# Machine-learning estimates for materials that may not exist (not calculations)

When magnesium indium germanide (Mg$_{3}$In$_{2}$Ge$_{3}$) (Pnma, #62) is calculated with ML-DFT (r2SCAN), the colour CIELAB (L*) is 85.
When the Mg-Be-Ni-Pt compound MgBe$_{3}$Ni$_{3}$Pt$_{2}$ (C2/m, #12) is calculated with ML-DFT (r2SCAN), the colour CIELAB (L*) is 81.
We ran ML-DFT (r2SCAN) on the Ca-Pd-In compound Ca$_{3}$Pd$_{8}$In (P4/mbm, #127) and found that its colour CIELAB (L*) is 80.
We ran ML-DFT (r2SCAN) on CuPt2 (Fm-3m) and found that its colour CIELAB (L*) is 87.
When the Sr-Zn-Al compound Sr$_{2}$Zn$_{3}$Al (R$\bar{3}$m, #166) is calculated with ML-DFT (r2SCAN), the colour CIELAB (L*) is 86.
We ran ML-DFT (r2SCAN) on Hf3NiIr2Ga2Al (Amm2) and found that its colour CIELAB (L*) is 77.
We ran ML-DFT (r2SCAN) on Mn$_{2}$Fe$_{2}$BSb$_{2}$ (I4/m, #87) and found that its colour CIELAB (L*) is 76.
When LaPd2Ni3 (Cmmm) is calculated with ML-DFT (r2SCAN), the colour CIELAB (L*) is 82.